Surrogate-model predictions

{"formula": "tetragonal IrO₂(101) grown on orthorhombic YGe(010)", "xc": "surrogate r2SCAN+rVV10", "work of separation (WoS) [J/m²]": 3.31}
{"formula": "orthorhombic ZrTe₅(010) grown on tetragonal Ca₄As₂O(101)", "xc": "surrogate r2SCAN+rVV10", "remark": "this method failed a lab check: work of separation", "work of separation (WoS) [J/m²]": 0.59}
{"formula": "cubic RbCaF₃(100) grown on cubic BaTe(100)", "xc": "surrogate r2SCAN+rVV10", "work of separation (WoS) [J/m²]": 0.47}
{"formula": "cubic TaIr₃(100) grown on tetragonal Cu₂S(101)", "xc": "surrogate r2SCAN+rVV10", "remark": "this method failed a lab check: work of separation", "work of separation (WoS) [J/m²]": 3.32}
{"formula": "cubic Au(111) grown on hexagonal CdSe(112̄0)", "xc": "surrogate r2SCAN+rVV10", "remark": "this method failed a lab check: work of separation", "work of separation (WoS) [J/m²]": 0.79}
{"formula": "orthorhombic RuAl₂(111) grown on tetragonal AlGaAs₂(100) [zincblende (110)]", "xc": "surrogate r2SCAN+rVV10", "work of separation (WoS) [J/m²]": 1.64}
{"formula": "P-3m1 Ni2In3(01-11) on R-3 TiNb3O6(10-11)", "xc": "surrogate r2SCAN+rVV10", "remark": "this method failed a lab check: work of separation", "work of separation (WoS) [J/m²]": 0.89}
{"formula": "P4/nmm LaOF(100) on P42/nmc HfO2(100)", "xc": "surrogate r2SCAN+rVV10", "work of separation (WoS) [J/m²]": 1.5}
{"formula": "tetragonal Mo₂N(001) grown on orthorhombic CaBr₂(100)", "xc": "surrogate r2SCAN+rVV10", "remark": "this method failed a lab check: work of separation", "work of separation (WoS) [J/m²]": 0.61}
{"formula": "hexagonal NbSe₂(0001) grown on tetragonal CuAl₂(101)", "xc": "surrogate r2SCAN+rVV10", "work of separation (WoS) [J/m²]": 1.19}
{"formula": "tetragonal Cu₂ZnSnS₄(100) grown on tetragonal InGaP₂(001) [zincblende (100)]", "xc": "surrogate r2SCAN+rVV10", "work of separation (WoS) [J/m²]": 1.15}
{"formula": "tetragonal W₅Si₃(110) grown on rhombohedral Mo₃Te₄(011̄2)", "xc": "surrogate r2SCAN+rVV10", "work of separation (WoS) [J/m²]": 1.76}
{"formula": "monoclinic Ba₂Bi₂O₅(100) grown on rhombohedral LaCuO₂(011̄2)", "xc": "surrogate r2SCAN+rVV10", "work of separation (WoS) [J/m²]": 0.79}
{"formula": "cubic Cu₃TaSe₄(110) grown on cubic NaCl(100)", "xc": "surrogate r2SCAN+rVV10", "work of separation (WoS) [J/m²]": 0.36}
{"formula": "cubic Au(110) grown on tetragonal ZrO₂(100)", "xc": "surrogate r2SCAN+rVV10", "remark": "this method failed a lab check: work of separation", "work of separation (WoS) [J/m²]": 1.01}
{"formula": "rhombohedral NiTiO₃(0001) grown on cubic SnTe(111)", "xc": "surrogate r2SCAN+rVV10", "work of separation (WoS) [J/m²]": 0.97}
{"formula": "cubic Li(100) grown on cubic Au(110)", "xc": "surrogate r2SCAN+rVV10", "work of separation (WoS) [J/m²]": 2.94}
{"formula": "tetragonal Ti₅Se₄(100) grown on cubic HfO₂(110)", "xc": "surrogate r2SCAN+rVV10", "remark": "this method failed a lab check: work of separation", "work of separation (WoS) [J/m²]": 1.14}
{"formula": "Fm-3m Co(110) on P6422 TaSi2(0001)", "xc": "surrogate r2SCAN+rVV10", "work of separation (WoS) [J/m²]": 4.34}
{"formula": "hexagonal Ti₃Al(0001) grown on trigonal ZrS₂(0001)", "xc": "surrogate r2SCAN+rVV10", "remark": "this method failed a lab check: work of separation", "work of separation (WoS) [J/m²]": 2.14}
{"formula": "trigonal NiTe₂(0001) grown on orthorhombic Sr₂Sn(001)", "xc": "surrogate r2SCAN+rVV10", "remark": "this method failed a lab check: work of separation", "work of separation (WoS) [J/m²]": 1.15}
{"formula": "tetragonal Pd₄Se(001) grown on hexagonal Nb₅N₆(101̄0)", "xc": "surrogate r2SCAN+rVV10", "work of separation (WoS) [J/m²]": 3.65}
{"formula": "hexagonal WC(101̄1) grown on rhombohedral GaGeTe(0001)", "xc": "surrogate r2SCAN+rVV10", "remark": "this method failed a lab check: work of separation", "work of separation (WoS) [J/m²]": 1.14}
{"formula": "Im-3m V(110) on Fm-3m PbS(111)", "xc": "surrogate r2SCAN+rVV10", "remark": "this method failed a lab check: work of separation", "work of separation (WoS) [J/m²]": 2.11}
{"formula": "cubic NiAl(110) grown on tetragonal AlInAs₂(100) [zincblende (110)]", "xc": "surrogate r2SCAN+rVV10", "remark": "this method failed a lab check: work of separation", "work of separation (WoS) [J/m²]": 1.69}
{"formula": "P21/c HfO2(11-1) on F-43m InAs(110)", "xc": "surrogate r2SCAN+rVV10", "work of separation (WoS) [J/m²]": 0.67}
{"formula": "tetragonal BiOBr(001) grown on monoclinic NdS₂(010)", "xc": "surrogate r2SCAN+rVV10", "work of separation (WoS) [J/m²]": 0.43}
{"formula": "orthorhombic Nb₃B₄(101) grown on cubic Ag(100)", "xc": "surrogate r2SCAN+rVV10", "work of separation (WoS) [J/m²]": 2.44}
{"formula": "cubic Ta₃Al₂C(110) grown on cubic CdS(110)", "xc": "surrogate r2SCAN+rVV10", "remark": "this method failed a lab check: work of separation", "work of separation (WoS) [J/m²]": 2.01}
{"formula": "cubic Cu₃Au(100) grown on cubic KMgH₃(100)", "xc": "surrogate r2SCAN+rVV10", "remark": "this method failed a lab check: work of separation", "work of separation (WoS) [J/m²]": 0.69}
{"formula": "cubic C(111) grown on tetragonal ZnCN₂(110)", "xc": "surrogate r2SCAN+rVV10", "work of separation (WoS) [J/m²]": 1.64}
{"formula": "tetragonal Sr₂Nb₅O₉(001) grown on orthorhombic TaB(111)", "xc": "surrogate r2SCAN+rVV10", "work of separation (WoS) [J/m²]": 1.84}